Surrogate-model predictions

simple cubic Po (100) on top of α-Ga (111); ML-predicted r2SCAN+rVV10; work of separation: 0.97 J/m²
Ru (0001)/Sr2TiO4 (001) (K2NiF4 structure); ML-predicted r2SCAN+rVV10 (remark: this method failed a lab check: a work of adhesion's change between two substrates); work of separation: 1.01 J/m²
full-Heusler Co2MnGe (100) on top of tetragonal BaS3 (100); ML-predicted r2SCAN+rVV10 (remark: this method failed a lab check: work of separation); work of separation: 2.51 J/m²
cubic ScPd3 (100) on top of tetragonal Ag2BaGeS4 (100); ML-predicted r2SCAN+rVV10 (remark: this method failed a lab check: work of separation); work of separation: 1.75 J/m²
tetragonal ZrAl3 (101) on top of tetragonal Mn2Au (001); ML-predicted r2SCAN+rVV10; work of separation: 3.12 J/m²
body-centered cubic Nb (110) on top of tetragonal SrWO4 (001); ML-predicted r2SCAN+rVV10 (remark: this method failed a lab check: work of separation); work of separation: 1.62 J/m²
zircon-type CaCrO4 (100) on top of trigonal InSiTe3 (0001); ML-predicted r2SCAN+rVV10; work of separation: 0.31 J/m²
CuAu-I-type MnPt (001) on top of rhombohedral MgCN2 (01-12); ML-predicted r2SCAN+rVV10 (remark: this method failed a lab check: work of separation); work of separation: 0.77 J/m²
Rh (001)/TaN (11−20) (ε-TaN structure); ML-predicted r2SCAN+rVV10 (remark: this method has passed no lab check, and failed one on pairs that react); work of separation: 3.13 J/m²
orthorhombic BaAg2 (112) on top of cubic YZn (110); ML-predicted r2SCAN+rVV10; work of separation: 1.65 J/m²
Cu3Au-type VIr3 (100) on top of tetragonal TaMoN (001); ML-predicted r2SCAN+rVV10; work of separation: 3.31 J/m²
tetragonal Ba2Nb5O9 (001) on top of hexagonal WB2 (10-12); ML-predicted r2SCAN+rVV10; work of separation: 2.18 J/m²
monoclinic LaNbO4 (22-1) on top of tetragonal TlInSe2 (100); ML-predicted r2SCAN+rVV10; work of separation: 0.75 J/m²
tetragonal CdSnAs2 (110) on top of trigonal Te (10-10); ML-predicted r2SCAN+rVV10; work of separation: 0.54 J/m²
tetragonal MnAl (001) on top of body-centered cubic Ag3PO4 (100); ML-predicted r2SCAN+rVV10 (remark: this method failed a lab check: work of separation); work of separation: 2.84 J/m²
antifluorite Rh2P (110) on top of orthorhombic La2TiO5 (001); ML-predicted r2SCAN+rVV10 (remark: this method failed a lab check: work of separation); work of separation: 1.46 J/m²